KCaSn has an ML-estimated thermal conductivity of approximately 3.06 W/(m K). P2Pd2.98Ni0.02S8 has an ML-estimated thermal conductivity of approximately 0.99 W/(m K). Fe0.8Hg0.2Se has an ML-estimated thermal conductivity of approximately 1.91 W/(m K). KBiSCl₂ (Cmcm, No. 63) has an ML-estimated thermal conductivity of approximately 1.14 W/(m K). Zr₀.₉₄Ta₀.₀₆S₀.₉ has an ML-estimated thermal conductivity of approximately 10.1 W/(m K). Ba₁.₉Sr₀.₁CdTe₃ has an ML-estimated thermal conductivity of approximately 0.290 W/(m K). InSnTe3 has an ML-estimated thermal conductivity of approximately 0.51 W/(m K). CeSb₃Ru (Pbcm, No. 57) has an ML-estimated thermal conductivity of approximately 1.08 W/(m K). BeAg1.99Cr0.01H4 has an ML-estimated thermal conductivity of approximately 2.82 W/(m K).